Estimates, from a fitted model

# ML-estimated coefficient of linear thermal expansion [10⁻⁶ K⁻¹]; ML-estimated bulk modulus [GPa]; ML-estimated volume per atom [Å³]; ML-estimated room-temperature thermal conductivity [W m⁻¹ K⁻¹]
LiSn4 is 20.6 43.0 26 31
Ca2PdO3 is 10.2 120 13.2 5.5
Zr0.97Se0.05Te1.95 is 14.4 30.8 30 2.6
Pb1.32Ca0.001CO2.679 is 22.4 46.5 14.8 1.1
Y2.9Ca0.1GaO6 is 10.1 152 13.5 4.0
LaMgO3 is 11.4 140 12.2 6.9
Y0.9Cu0.1Bi2ClO4 is 13.0 74 16.5 1.7
BaIn2GeSe6 is 11.2 34.1 28 0.54
ZnSn0.6Ge0.4As2 is 7.2 66 24 4.7
I0.8Cl0.2 (Cmce, orthorhombic) is 56.3 7.7 41 0.64
YbP6 is 9.6 59 19.3 3.9
Hf2OC is 7.6 248 12.1 35
SrBe13 is 9.8 97 10.4 42
Al2Si2O7 is 3.8 163 10.6 10
SrMgC2O6 is 15.6 83 11.3 3.1
Al2Si2PbS8 is 9.5 31.3 23 1.0
Re0.25Os0.75O3 is 3.2 152 13.1 12
KEr(WS4)2 is 16.2 28.5 25 1.5
phosphorus(III) fluoride (PF3) is 35.9 5.1 17.5 1.7
Hf2CuS4 is 8.4 97 20 3.8
triberyllium diphosphide (Be3P2) is 8.6 98 12.8 20
Ir2O4Sr is 8.1 173 12.3 5.7
molybdenum(II) oxide (MoO) is 7.2 228 11.2 28
Cu2Ru2O7 is 7.3 173 10.4 5.7
B3Sn4 is 10.7 88 17.6 21
Ba3Co2O5 is 13.4 81 17.3 1.9
DyGeRu2C is 8.3 170 15.1 14
Na0.99Fe0.25Ni0.75O2 is 12.4 122 10.2 4.2
manganese disilicide (MnSi2) (Cmce, orthorhombic) is 10.3 152 12.2 11
ZrC0.9306Si0.0594 is 7.2 214 13.4 28
ZrTi2SiSe2 is 10.8 117 17.5 9
Mn3RhN0.69Al0.06 is 12.3 149 12.4 11